Properties predicted by machine learning for known or invented materials:

- Cr2SbI2 (R-3m): ML-r2SCAN+D4 K0 25.6 GPa
- Hf3IrGa5 (P-62m): ML-r2SCAN shear modulus G 77 GPa
- CaHBr(001) [P4/nmm] on KN3(112) [I4/mcm]: ML-r2SCAN+rVV10 with HSE06 band edges valence band offset of CaHBr with respect to KN3 -1.20 eV
- Zr(0001)/phosphorene monolayer contact: ML-r2SCAN+rVV10 with HSE06 band edges (remark: this method failed a lab check) n-type SBH 0.80 eV
- P63/mmc Ti3Al(10-10) on Pm-3m LaAlO3(110): ML-r2SCAN+rVV10 with HSE06 band edges (remark: this method failed a lab check) n-type SBH 0.53 eV
- RbErCdSe3(010) surface (Cmcm): ML-r2SCAN (remark: 4f levels left out) IP 3.31 eV
- Ge4As2Te7(0001) [R-3m] on AlSb(100) [F-43m]: ML-r2SCAN+rVV10 with HSE06 band edges valence band offset of Ge4As2Te7 with respect to AlSb 0.14 eV
- Be20Al2Fe20Si19Ge(010) surface (Imm2): ML-r2SCAN surface energy 1.85 J m⁻²